Values estimated by a neural network for real and hypothetical materials.

BaGeP2 (C2/c) / ML-DFT-r2SCAN / κL (avg., isotopically pure, 300 K, r2SCAN-BTE): 1.01 W m⁻¹ K⁻¹
Sn4YCsS10 (P-1), for T = 300 K / ML-r2SCAN+rVV10 / isotopically pure κph: 1.61 W m⁻¹ K⁻¹
Hg2TlCsSe4 (I222), temperature: 300 / ML-DFT-r2SCAN / κL (avg., isotopically pure, 300 K, r2SCAN-BTE): 0.39 W m⁻¹ K⁻¹
PbCr2O5 (Cmcm), for T = 300 K / ML-r2SCAN+U / isotopically pure κph: 9.4 W m⁻¹ K⁻¹
AgSbS2 (P21/c) / ML-DFT-r2SCAN / κL (avg., isotopically pure, 300 K, r2SCAN-BTE): 0.71 W m⁻¹ K⁻¹
Cd2Mn2Se3S (R32), for T = 300 K / ML-r2SCAN+rVV10 / isotopically pure κph: 1.98 W m⁻¹ K⁻¹
Ag2BaS2 (P-3m1) / ML-r2SCAN+rVV10 / κL (avg., isotopically pure, 300 K, r2SCAN-BTE): 0.81 W m⁻¹ K⁻¹
Sr5Zn3Cd10As12 (C2/c), temperature: 300 / ML-r2SCAN+rVV10 / κL (avg., isotopically pure, 300 K, r2SCAN-BTE): 0.91 W m⁻¹ K⁻¹
AuPO4 (C2/c) / ML-DFT-r2SCAN / κL (avg., isotopically pure, 300 K, r2SCAN-BTE): 11.5 W m⁻¹ K⁻¹
LaWN3 (R3c) / ML-DFT-r2SCAN / κL (avg., isotopically pure, 300 K, r2SCAN-BTE): 7.4 W m⁻¹ K⁻¹
Al3ScSe6 (P4/nmm), for T = 300 K / ML-DFT-r2SCAN / isotopically pure κph: 2.61 W m⁻¹ K⁻¹
MnLaSbO (P4/nmm), for T = 300 K / ML-DFT-r2SCAN / isotopically pure κph: 6.4 W m⁻¹ K⁻¹
Ga2RaAs2O7 (Cc), for T = 300 K / ML-DFT-r2SCAN / isotopically pure κph: 1.55 W m⁻¹ K⁻¹
SnCdLi2Te4 (I-4), temperature: 300 / ML-r2SCAN+rVV10 / κL (avg., isotopically pure, 300 K, r2SCAN-BTE): 2.86 W m⁻¹ K⁻¹
WZnBa2O6 (I4/m) / ML-DFT-r2SCAN / κL (avg., isotopically pure, 300 K, r2SCAN-BTE): 2.91 W m⁻¹ K⁻¹
YPN2 (C2/c) / ML-DFT-r2SCAN / κL (avg., isotopically pure, 300 K, r2SCAN-BTE): 8.7 W m⁻¹ K⁻¹
ZnHg3S4 (P3m1), temperature: 300 / ML-DFT-r2SCAN / κL (avg., isotopically pure, 300 K, r2SCAN-BTE): 0.73 W m⁻¹ K⁻¹
HfCaGe2O7 (C2) / ML-DFT-r2SCAN / κL (avg., isotopically pure, 300 K, r2SCAN-BTE): 2.17 W m⁻¹ K⁻¹
AuCsO2 (P4/mbm) / ML-r2SCAN+rVV10 / κL (avg., isotopically pure, 300 K, r2SCAN-BTE): 5.7 W m⁻¹ K⁻¹
Cu3Bi7O13Br (F-43c), at 300 K / ML-DFT-r2SCAN / isotopically pure κph: 1.28 W m⁻¹ K⁻¹
TiFeCs2S4 (Immm), for T = 300 K / ML-r2SCAN+rVV10 / isotopically pure κph: 1.34 W m⁻¹ K⁻¹
Na2SnIr2S6 (C2/m), at 300 K / ML-DFT-r2SCAN / isotopically pure κph: 5.0 W m⁻¹ K⁻¹
Ba3B2O6 (Pnnm) / ML-DFT-r2SCAN / κL (avg., isotopically pure, 300 K, r2SCAN-BTE): 1.42 W m⁻¹ K⁻¹
Cu2MgGeSe3S (Pnma), at 300 K / ML-DFT-r2SCAN / isotopically pure κph: 3.5 W m⁻¹ K⁻¹
Ba7Al3SnB3O18 (P1), at 300 K / ML-DFT-r2SCAN / isotopically pure κph: 1.40 W m⁻¹ K⁻¹
Be2Si2Sb3P (C2) / ML-DFT-r2SCAN / κL (avg., isotopically pure, 300 K, r2SCAN-BTE): 57 W m⁻¹ K⁻¹
LiMg6NiO8 (I4/mmm), at 300 K / ML-r2SCAN+U / isotopically pure κph: 22.2 W m⁻¹ K⁻¹
ZnTeO3 (Pbca), temperature: 300 / ML-r2SCAN+rVV10 / κL (avg., isotopically pure, 300 K, r2SCAN-BTE): 1.72 W m⁻¹ K⁻¹
GeSi9 (I-4), temperature: 300 / ML-r2SCAN+rVV10 / κL (avg., isotopically pure, 300 K, r2SCAN-BTE): 67 W m⁻¹ K⁻¹
CsCaP3S9 (Pnma), at 300 K / ML-DFT-r2SCAN / isotopically pure κph: 0.53 W m⁻¹ K⁻¹
RhFe3Cd2O8 (R-3m), for T = 300 K / ML-r2SCAN+U / isotopically pure κph: 12.1 W m⁻¹ K⁻¹
CsMoO6P (I4mm), for T = 300 K / ML-DFT-r2SCAN / isotopically pure κph: 1.16 W m⁻¹ K⁻¹